# A fitted model's guesses

1. Ba3Cu4Zn4 (Immm): ML-r²SCAN bare intraband plasma frequency ħω_p 3.9 eV
2. Sr4Gd2ZrPd (Amm2): ML-r²SCAN bare intraband plasma frequency ħω_p 1.7 eV
3. La2Ni6ZnGe (C2/m): ML-r²SCAN bare intraband plasma frequency ħω_p 2.5 eV
4. Zr6RhAu (Pm-3): ML-r²SCAN bare intraband plasma frequency ħω_p 3.7 eV
5. Be2CuTe3 (P-3m1): ML-r2SCAN+rVV10 bare intraband plasma frequency ħω_p 3.2 eV
6. ZnNiBi (Pmmm): ML-r²SCAN bare intraband plasma frequency ħω_p 5.5 eV
7. In2Cu9Si2B2Pd9 (P4/mmm): ML-r²SCAN bare intraband plasma frequency ħω_p 4.5 eV
8. SrCu4Bi2 (P42/mnm): ML-r²SCAN bare intraband plasma frequency ħω_p 3.6 eV
9. AgIn6Ga8 (R-3): ML-r²SCAN bare intraband plasma frequency ħω_p 6.1 eV
10. Y5Mg3AlBi3Sb3F12 (P4/mmm): ML-r²SCAN bare intraband plasma frequency ħω_p 3.0 eV
11. Ca3LaAu2 (Pmc21): ML-r²SCAN bare intraband plasma frequency ħω_p 2.2 eV
12. PdSnP (C2/m): ML-r²SCAN bare intraband plasma frequency ħω_p 3.8 eV
13. Al4Te4Pd24PtBr3 (P3m1): ML-r²SCAN bare intraband plasma frequency ħω_p 2.5 eV
14. Au2GaSb (R3m): ML-r²SCAN bare intraband plasma frequency ħω_p 7.3 eV
15. TiCrSn4 (I4/mcm): ML-r²SCAN bare intraband plasma frequency ħω_p 2.9 eV
16. Ba2SrLa3P12 (Pmm2): ML-r²SCAN bare intraband plasma frequency ħω_p 2.4 eV
17. Tm5Mg2S8 (I4/mmm): ML-r²SCAN bare intraband plasma frequency ħω_p 4.0 eV
18. TiBe3 (R-3m): ML-r²SCAN bare intraband plasma frequency ħω_p 3.5 eV
19. Ce3Tl (R-3m): ML-r²SCAN bare intraband plasma frequency ħω_p 2.2 eV
20. NiLa4S5 (C2/m): ML-r2SCAN+rVV10 bare intraband plasma frequency ħω_p 1.9 eV
21. Au6Mg2CN (P4/mmm): ML-r²SCAN bare intraband plasma frequency ħω_p 5.2 eV
22. Sc2ZnFe6Ni3Au4 (I4/mmm): ML-r²SCAN bare intraband plasma frequency ħω_p 4.1 eV
23. ZrFeAs (P4/nmm): ML-r²SCAN bare intraband plasma frequency ħω_p 2.5 eV
24. FeCrB (Fmmm): ML-r²SCAN bare intraband plasma frequency ħω_p 2.2 eV
25. La2HoZr3Ni2Ir4C3 (P31m): ML-r²SCAN bare intraband plasma frequency ħω_p 2.6 eV
26. Mo2Cu3ZnAl4 (P-4m2): ML-r²SCAN bare intraband plasma frequency ħω_p 3.6 eV
27. ScZr3C2Te2 (P3m1): ML-r²SCAN bare intraband plasma frequency ħω_p 3.2 eV
28. Ta2MnN (R3m): ML-r²SCAN bare intraband plasma frequency ħω_p 3.3 eV
29. AgGa2Mg4 (P42/mnm): ML-r²SCAN bare intraband plasma frequency ħω_p 5.0 eV
30. LaYPtPd (Amm2): ML-r²SCAN bare intraband plasma frequency ħω_p 4.4 eV
31. Zr2Mn5Sn3 (Pmn21): ML-r²SCAN bare intraband plasma frequency ħω_p 1.8 eV
32. holmium (P63/mmc): ML-r²SCAN bare intraband plasma frequency ħω_p 3.4 eV